Wherever a method is named below, the value is a machine-learned estimate of what it would give, not a calculation or measurement. Some random noise has been added.

ML-estimated HSE06 hybrid DFT puts the Eb for neutral defects (> 0 is attractive) for Sc on Mg's site next to Sc on Mg's site in MgO (Fm-3m) at 0.47 eV.
If ML-estimated r2SCAN meta-GGA is used for a layer of Tl(0001) on a substrate of PtSi(011) with F at a dose of 6.9e14 cm^-2 sandwiched between them (remark: not checked against measurements), the resulting interfacial work of separation (both surfaces relaxed, impurity retained by the one that binds it more strongly) is 0.5 J/m2.
Applied to an interstitial Pd atom at the ZrGe2 (C49)/Si(001) interface (remark: an idealized interface), ML-estimated r2SCAN meta-GGA gives the minimum segregation energy (interface minus semiconductor interior, at the most favourable site) as about -1.33 eV.
The predicted E_bind (energy cost of separating the pair) for neutral pair from neutral constituents for a C–vacancy defect pair (CTi–VO) in anatase (titanium(IV) oxide), using ML-estimated HSE06 hybrid DFT, is 0.7 eV.
The ML-estimated HSE06 hybrid DFT number for the binding energy of the complex (> 0 is attractive) for neutral defects of the Ru-Ni pair (Ru_Si–Ni_Si) in diamond cubic silicon (#227) is 0.2 eV.
The ML-estimated r2SCAN meta-GGA value of the interface segregation energy (referenced to the dopant inside the semiconductor, negative if the best interface site attracts it) for an interface between a-Al0.8Y0.2O1.5 and Ge(001) containing Mg at a site normally held by Ge (remark: an idealized interface; a learned potential made the glass) is -3.69 eV.
The relaxed separation work that ML-estimated r2SCAN+rVV10 assigns to Pt(111) in contact with rutile-type TiO2(110) across an interface containing 1.4e15 atoms/cm² of O (remark: this method failed a lab check: a work of adhesion's change between two substrates) is 0.3 J/m2.
For a cluster of three Al substituted next to a vacancy in diamond-cubic germanium after capturing the Mn_i defect (remark: all defects neutral), the ML-estimated HSE06 hybrid DFT interstitial-to-cluster binding energy is 3.1 eV.
